monoclinic Mg3O16Sc8Y [#6], neutral missing oxygen atom (VO), under oxygen-rich conditions
functional: ML-DFT (r2SCAN)
formation energy: 6.7 eV

cubic IrMg3O6 [#206]
functional: ML-r2SCAN+D4
bulk modulus: 150 GPa

CsCu2NbTe4 [Ama2]
functional: ML-r2SCAN+rVV10
estimated band gap: 1.1 eV

cubic IrN2 (iridium dinitride) [#225], (1 1 1) slab
functional: ML-DFT (r2SCAN)
adsorption energy of F by r2SCAN: 0.0 eV

triclinic HfO8Zr3 (1 1 2) [#2]
functional: ML-DFT (r2SCAN)
ionization potential: 6.9 eV

Al3Zn on top of amorphous SiO2
functional: ML-DFT (r2SCAN)
remark: a learned potential made the glass
unrelaxed work of separation: 0.8 J/m²

non-crystalline Ge31Ga9Te60
functional: ML-r2SCAN+rVV10
remark: a learned potential made the glass
formation energy: 0.0 eV/atom

tetragonal AsB2P [#115], T/K = 300
functional: ML-DFT (r2SCAN)
isotopically pure lattice thermal conductivity: 323 W/(m K)

C13H12Br2N4OBe [P-1]
functional: ML-r2SCAN+rVV10
mean electron effective mass: 6 electron masses

BL GaISe5
functional: ML-r2SCAN+rVV10
remark: this method failed a lab check
work of separation: 0.26 J/m²

cubic Ba2AlNbO6 (barium aluminum niobate) [#225]
functional: ML-hybrid DFT (HSE06)
estimated band gap: 4.5 eV

orthorhombic Al2N35Sc30Ti3 [#25]
functional: ML-DFT (r2SCAN)
resistivity at 300 K: 34 μΩ cm